Machine-learning estimates:

Zr3Pt2SbAl3 (P3m1) by ML-DFT-r2SCAN → resistivity times mean free path along worst axis 63 ×10⁻¹⁶ Ω m²